- LaAgTa2O7 [P4/mmm]: ML-r2SCAN meta-GGA predicted bandgap 1.99 eV
- Y2BiO2(001) on CoGe(110): ML-r2SCAN+rVV10 (remark: this method failed a lab check) work of separation per unit area 2.83 J m⁻²
- KLuS2(0001)/ε-GaSe(0001) heterojunction: ML-r2SCAN+rVV10 with HSE06 band edges hole barrier from KLuS2 into GaSe 1.39 eV
- V3Ge on an InP(110) substrate: ML-r2SCAN with HSE06 band edges (remark: this method failed a lab check) ΦBn 0.34 eV
- Li2Ca2Cu3Mg12 [R-3m], (10-11) surface plane: ML-r2SCAN meta-GGA work function 3.34 eV
- Lu4In2FeIr [P4/mmm]: ML-r2SCAN+rVV10 bare plasma frequency ωpl 3.62 eV
- Al [P63/mmc], dilute Ni solute: ML-r2SCAN meta-GGA solution energy relative to the elemental solute -0.82 eV
- a-Ti0.46Ba0.36Pb0.18O1.46: ML-r2SCAN with HSE06's shift (remark: a learned potential made the glass; this method failed a lab check) predicted Tauc-plot optical bandgap 3.90 eV
- Fd-3m TiW(111) [bcc (111)] on P42/mnm MnF2(101): ML-r2SCAN+rVV10 (remark: this method failed a lab check) work of separation per unit area 1.92 J m⁻²
- a-Ga0.22Si0.23Sb0.05Te0.42S0.08: an ML model of a learned potential density (d) 4.49 g cm⁻³
- AlInP2(100) [zincblende (110)]/La2O2S(01-11) heterojunction: ML-r2SCAN+rVV10 with HSE06 band edges hole barrier from AlInP2 into La2O2S 1.59 eV
- Pb3Pt on amorphous HfO2: ML-r2SCAN meta-GGA (remark: a learned potential made the glass; this method failed a lab check) gate electrode EWF 4.15 eV
- Ba6ZrTe4O4 [I4/mmm], at 300 K: ML-r2SCAN meta-GGA κL (isotopically pure) 2.17 W/(m·K)
- Ru2MnSi [Fm-3m], (321) surface plane: an ML model of the study of adsorption in HSE06 (starting from r2SCAN's structures) hybrid-DFT (HSE06) adsorption energy for *S -2.39 eV
- AgMgVO4 [I-4]: ML-r2SCAN meta-GGA static εr 6.8
- Y3Zr8As3Se3S4 [Imm2]: ML-r2SCAN meta-GGA K0 114 GPa
- amorphous Fe53B44W3: ML-r2SCAN meta-GGA (remark: a learned potential made the glass; the modulus is about 15% above a fully relaxed glass's) E-modulus 236 GPa
- TiVSnC [P-3m1], (0001) surface plane: ML-RPBE RPBE adsorption energy of O -2.57 eV
- Ir [Fm-3m], dilute Ba solute: ML-r2SCAN meta-GGA solution energy relative to the elemental solute 5.51 eV
- La2TcO5 [I4/m]: ML-r2SCAN+rVV10 (remark: without LO-TO splitting) highest optical phonon frequency at Γ 724 cm^-1
- GaAs(111)A/NaRhO2(0001) heterojunction: ML-r2SCAN+rVV10 with HSE06 band edges hole barrier from GaAs into NaRhO2 0.48 eV
- TiNi2Ga on a c-BN(110) substrate: ML-r2SCAN with HSE06 band edges (remark: this method failed a lab check) ΦBn 2.98 eV
- Li2SiTe2Se [Cmc21]: ML-HSE06+D3 predicted bandgap 2.45 eV
- Ga5Fe5Cu2Rh10 [C2/m], (010) surface: an ML model of the study of adsorption in HSE06 (starting from r2SCAN's structures) hybrid-DFT (HSE06) adsorption energy for *O 0.32 eV